Machine-learning estimates, not calculations

We ran surrogate r²SCAN+rVV10 on hexagonal SrCuAs(10-10) with a cubic platinum(100) overlayer (remark: this method failed a lab check: work of separation) and found that its work of separation is 2.7 J/m2.

We ran surrogate r²SCAN+rVV10 on cubic LaMg(110) with a tetragonal titanium trialuminide (001) overlayer and found that its work of separation is 2.5 J/m2.

We ran surrogate r²SCAN+rVV10 on cubic NbIr3(100) with a tetragonal V3B2(201) overlayer and found that its work of separation is 5.6 J/m2.

We ran surrogate r²SCAN+rVV10 on rhombohedral KTbS2(10-11) with a hexagonal zirconium monotelluride (10-10) overlayer (remark: this method failed a lab check: work of separation) and found that its work of separation is 0.2 J/m2.

We ran surrogate r²SCAN+rVV10 on I41/amd WB(001) on P-6m2 LiPd(10-10) and found that its work of separation is 3.4 J/m2.

When tetragonal titanium hydride (101) with a hexagonal ytterbium disilicide (10-11) overlayer is calculated with surrogate r²SCAN+rVV10, the work of separation is 1.7 J/m2.

When Pnma PtSi(100) on Pnma Sn2S3(001) is calculated with surrogate r²SCAN+rVV10 (remark: this method failed a lab check: work of separation), the work of separation is 0.9 J/m2.

We ran surrogate r²SCAN+rVV10 on beryllium(0001) deposited on YLF(112) (remark: this method failed a lab check: a work of adhesion's change between two substrates) and found that its work of separation is 0.6 J/m2.